Machine-learning estimates, not calculations

formula  space group  case  functional  result
GaSb-I  -  interstitial H next to interstitial Ni  ML-estimated HSE06  fixed-charge binding energy for H_i(+1) + Ni_i(0) → H_i–Ni_i(+1) 0.24 eV
anatase (TiO2)  -  Cu_Ti-Mg_Ti complex  ML-predicted HSE06  binding energy for all-neutral constituents 0.84 eV
wurtzite GaN  P63mc  Fe_Ga-Hf_Ga pair  estimated HSE06  pair binding energy at total charge 0 0.7 eV
Si2N2O  Cmc21  P substituting for Si and Se occupying one N site on neighbouring sites  ML-estimated HSE06  association energy for P_Si(-1) + Se_N(-1) → P_Si–Se_N(-2) 1.61 eV
quartz-type GeO2  -  Ga_Ge-H_i complex  surrogate HSE06  charge-neutral pair binding energy 5.19 eV
rock-salt MgO  -  complex of a single In atom replacing Mg and an interstitial N atom at nearest-neighbour separation  ML-HSE06  binding energy of the complex formed via In_Mg(+1) + N_i(0) → In_Mg–N_i(+1) -0.03 eV
bixbyite In2O3  -  single Ca atom replacing In in the first coordination shell of Ti at a site normally held by In  ML-predicted HSE06  binding energy (positive if they attract) (Fermi level at the conduction band's bottom) 0.57 eV
zinc-blende AlAs  -  nearest-neighbour pair of a single Fe interstitial and Si substituting for Al  ML-predicted HSE06  binding energy associated with Si_Al(+1) + Fe_i(0) + e⁻ → Si_Al–Fe_i(0) 0.12 eV